These calculated values have been blurred a little, so none is exact.

Turning to the Zn_In–P_In complex in ZB InP, the approximate HSE binding energy of the complex for neutral defects (isolated defects minus complex) amounts to 1.8 eV.
The entry for Al alloyed with Ru (T = 750 K) records the approximate r²SCAN grain boundary segregation energy for the lowest-energy site as about -0.15 eV.
Next is N in place of Ge at the interface of GaAs on Ge(001) (1.55×10¹⁴ per cm²), where approximate HSE puts the energy difference ΔE for Ge-site substitution in bulk-like Ge, measured from the main interface site at 0.4 eV.
Evaluating the migration barrier E_m in the [0 0 1] direction for migration of the cobalt interstitial in HfSiO4 (I41/amd, tetragonal, zircon-type, neutral charge state, unpaired electrons: 1) with approximate r²SCAN gives about 0.80 eV.
According to approximate HSE, the binding energy of the complex for neutral defects (isolated defects minus complex) for the Vac_O–F_O complex in rutile (TiO2) (remark: sensitive to the host's soft mode) equals -0.87 eV.
Within approximate HSE, the binding energy of the complex for neutral defects (isolated defects minus complex) for the Sn_Zn–Ga_Zn complex in B4 ZnO comes to about 0.4 eV.
Based on approximate r²SCAN, the interfacial segregation energy relative to bulk In0.5Al0.5P for substitutional Sb on the P site at the In0.5Al0.5P/In0.5Ga0.5P(001) interface (1.55×10¹⁴ cm⁻²) is estimated at -0.2 eV.
Within the approximate r2SCAN (VASP, relaxed, k points: 4, spin orbit: False) approximation, the change in electron Schottky barrier height for Sb substituting for Ge in plane 5 (site 3, 2 Ge and 2 Si neighbors) at the a-Ti0.50(Si,Ge)0.50/Si0.5Ge0.5 interface, sample 22 takes the value -0.83 eV.
For the maximum saddle-point energy of jumps in which the solute moves of vacancy-assisted diffusion of substitutional gallium on germanium sites in GeO2 (P42/mnm, tetragonal, rutile, 5- charge state) (remark: The guest and the vacancy have formal charges of one sign, so they may repel, and be kept together only by the definition), approximate HSE yields 1.3 eV.
Modelling orthorhombic AlGaN2(010) [wurtzite (10-10)] grown on rhombohedral GaF3(01-12) with approximate r2SCAN+rVV10, one finds that the ideal work of separation is 0.8 J/m^2.
As for substitutional Te on the As site at the In0.25Ga0.75As/GaAs(001) interface (1.56×10¹⁴ cm⁻²), the E(As site, 1st atomic layer of In0.25Ga0.75As) − E(main interface site) with approximate r²SCAN comes out at about -0.02 eV.
For reference, the approximate r²SCAN lowest obtained energy ΔE_min at 4.61 Å defect spacing and charge 0, measured from the closest-pair configuration for the Al_Ga–Al_Ga complex in indium gallium zinc oxide (InGaZnO4) (P2/m, monoclinic, ordered mixed crystal) is about 0.0 eV.
The approximate r²SCAN value of the three-dimensional migration energy for Re migration by the vacancy mechanism in Ta (Im-3m, bcc, on Ta's site, paired with a vacancy of Ta) is 2.06 eV.
The approximate HSE result for the binding energy of the complex for Fermi level at the host's own trapped hole's level (isolated defects minus complex) of S on O's site next to Sc on Hf's site in monoclinic HfO2 (P21/c) (remark: the host may rearrange around S_O–Sc_Hf(+7); S_O–Sc_Hf(+7) may not be converged; S_O(+8) may not be converged; the host may rearrange around Sc_Hf(+1); a level of S_O–Sc_Hf may be missing) is 1.8 eV.
Evaluating the interfacial segregation energy relative to bulk In0.5Ga0.5As for Ga- or In-site Sc at the In0.5Ga0.5As-on-InP(001) interface (1.43×10¹⁴ cm⁻²) with approximate r²SCAN gives -0.17 eV.
Estimated Schottky barrier Φ_p for Ta2Se on ZnSe(001) (remark: this method failed its lab check) (approximate r2SCAN with HSE06 band edges): about 0.43 eV.
